Estimates from a network trained on simulations for materials that may not exist (not calculations):

K2Li2SiO4 in P2_1, No. 4 by ML-r2SCAN → static permittivity 8
YAu on top of 6H-SiC(0001) by ML-r2SCAN → interface energy 1.5 J/m²
Fe5MgGa4 in Amm2 by ML-r2SCAN → estimated band gap 0.0 eV
barium silver antimonide Ba2AgSb in Fm-3m, No. 225, Se_Sb by ML-r²SCAN+rVV10 with HSE06 band edges (remark: further charges may be stable) → transition level above valence band (+1/0) 0.4 eV
TlTaS3 in Pnma, Gd on Tl's site, in the growth that favours it most by ML-r²SCAN with HSE06 band edges (remark: further charges may be stable) → formation energy with Fermi level in mid gap -0.1 eV
junction between β-(Al0.25Ga0.75)2O3 and β-Al1.25In0.25Ga0.5O3, strained to β-AlGaO3 (−201) by an ML model of a dielectric-dependent hybrid + spin-orbit coupling (remark: this method failed a lab check) → hole barrier from the first layer into the second 0.0 eV
barium nickel platinum germanide BaNiPtGe2 in I-4m2, No. 119 by ML-r2SCAN → plasma frequency 4.5 eV
Sb in Im-3m, No. 229, dilute limit of Ru doping by ML-r2SCAN → heat of solution from its element 0.5 eV
intermetallic Sc6Ir2Pt in Fm-3m, No. 225 by ML-PBEsol + spin-orbit coupling → phonon-limited resistivity at 300 K 103 μΩ cm
copper germanide CuGe2 in Fddd, No. 70 by ML-r2SCAN → mean linear thermal expansion at 300 K 20 ppm/K
crystalline NbAlN2 on amorphous ZrO2 by ML-r2SCAN (remark: a learned potential made the glass) → unrelaxed work of separation 3.1 J/m²
rhodium(III) sulfide (100) with a zinc selenide (100) overlayer by ML-r²SCAN+rVV10 (remark: this method failed a lab check) → work of separation 1.0 J/m²
intermetallic Tc5Pt2W in Im-3m, No. 229 by ML-r2SCAN → energy of formation -0.1 eV/atom
TiV2N4 in C2/m by ML-HSE06 → estimated band gap 0.0 eV
LaRe2Si2 in Imma, (121) surface by ML-RPBE → adsorption energy of O by RPBE -1.4 eV
a-Ta2O5-Bi2O3-TiO2 (molar ratio 54.4:21.1:24.6) by ML-r²SCAN with HSE06's shift (remark: a learned potential made the glass; this method failed a lab check) → estimated Tauc gap 4.2 eV
cadmium zinc beryllium telluride CdZn2BeTe4 in P-42m, No. 111 by ML-r²SCAN+rVV10 (remark: without LO-TO splitting) → top optical phonon 417 cm-1
amorphous Zr75Ta25 oxide by ML-r2SCAN (remark: a learned potential made the glass) → static dielectric constant 23
thallium gallium titanium oxide Tl2Ga2TiO6 in C2/m, No. 12 by ML-HSE06 → electronic permittivity 5.2
amorphous S24In7Se69 by ML-r²SCAN+rVV10 (remark: a learned potential made the glass) → formation energy 0.0 eV/atom
MnCo2NiIr2Rh12 in P-31m, No. 162 by ML-r2SCAN → energy of formation 0.0 eV/atom
lanthanum monogermanide on top of AlGaAs2(110) by ML-r2SCAN → interface energy -0.4 J/m²
Li2PuGe2P2Se9 in P1 by ML-HSE06 → estimated band gap 1.6 eV
intermetallic Ti2RuW3Au6 in Fd-3m, No. 227, (111) surface by ML-r2SCAN → work function 4.7 eV